Estimates, from a fitted model

For each compound: ML-estimated static dielectric constant ε(0); ML-estimated band gap [eV]; ML-estimated volume per atom [Å³]
H9Ga3Sb8O29 = 12, 3.88, 9.99
AgSrP3O9 = 7.6, 5.05, 13.52
Hg3K2S4 = 14, 2.53, 26.3
Pt2Nd2S7 = 16, 1.26, 20.4
ZrMgP2O8 = 9, 5.96, 12.06
NaAsWO5 = 12, 3.58, 13.99
AgSbMoWO8 = 24, 2.77, 13.49
LaZrSbO6 (space group P312) = 17, 4.38, 14.22
VSrNaO4 = 10, 3.67, 14.28
Ag0.4Na1.6Se = 8, 2.54, 25.3
SrHf0.2Ti0.8O3 = 210, 3.28, 12.21
Te2Sr3Br2O6 = 9, 3.81, 20.1
Ta2HfMgO8 (space group P2/c, #13) = 19, 4.79, 11.49
Gd2Se2MoO10 = 14, 3.53, 13.57
LaBa2TaO6 = 40, 4.48, 16.06
Nb2MgCa3O9 = 27, 3.99, 11.96
LaBiO3 = 36, 2.70, 16.50
CCd2H10O11P2S2 = 6.9, 4.82, 10.82
Mg1.4Ca0.6Si = 24, 0.81, 22.0
Ba2Cu0.9Al0.1Ge2O7 (space group P-42_1m, #113) = 9, 3.01, 16.25
ReSm3S8 = 18, 1.18, 21.2
CuF = 7.8, 2.63, 13.38
Na2CuTiO4 = 11, 2.31, 12.13
Ba1.84Ca0.16HoNbCe0.018O6.04 = 40, 3.78, 14.90
Ta3Na3K5N3O16 = 9, 3.63, 14.73
Ba1.8Sr0.2HoNbCe0.018O6.036 = 40, 3.79, 15.00
Ba2YbNb0.3Ta0.7Ce0.018O6.036 = 32, 3.98, 14.78
Al0.98B0.02N = 9, 6.07, 10.30
LaYRb2Si4O12 = 8, 6.78, 15.41
HoH2BrO2 = 11, 5.40, 12.79
Cu2I3 = 6.9, 2.08, 31.1
MgTiH2S4 (space group Fm-3m) = 24, 1.75, 17.17